ML estimates (not first-principles results).

[ML-r2SCAN+rVV10] 1L-WSi2N4 contacted by Rh(110): energy per unit area to separate the interface into unrelaxed slabs = 0.83 J/m²